Properties predicted by machine learning for materials that may not exist (not simulated directly):

We ran ML-r2SCAN+rVV10 on Rb6NaLi2Sb3 in No. 164 and found that its electron effective mass is 0.212 m_0.